{"compound": "Au2 B1 Ga3", "space_group": "P2₁/c, no. 14", "method": "ML-DFT-HSE06", "formation energy from the elements [eV/atom]": -0.06}
{"compound": "Mg1 Ni5 P1", "space_group": "P4/mmm, no. 123", "method": "ML-DFT-r2SCAN", "formation energy from the elements [eV/atom]": -0.28}
{"compound": "C₁₅H₁₇N₃O", "space_group": "P1̄, no. 2", "method": "ML-r2SCAN+rVV10", "formation energy from the elements [eV/atom]": -0.09}
{"compound": "Ga1 Mg2 Pt2 Sc1", "space_group": "I4̄m2, no. 119", "method": "ML-DFT-r2SCAN", "formation energy from the elements [eV/atom]": -0.87}
{"compound": "Co2 Mg1 Zr2", "space_group": "P4/mbm, no. 127", "method": "ML-r2SCAN+rVV10", "formation energy from the elements [eV/atom]": -0.14}
{"compound": "SrLa2Ta3", "space_group": "Cmcm", "method": "ML-DFT-r2SCAN", "formation energy from the elements [eV/atom]": 0.20}
{"compound": "Fe3 Mn1 Ni5 Zn4", "space_group": "P4/nmm, no. 129", "method": "ML-DFT-r2SCAN", "formation energy from the elements [eV/atom]": -0.14}
{"compound": "Dy4 Ge3 Sc6 Se9 Te9", "space_group": "R3m, no. 160", "method": "ML-DFT-r2SCAN", "formation energy from the elements [eV/atom]": -1.47}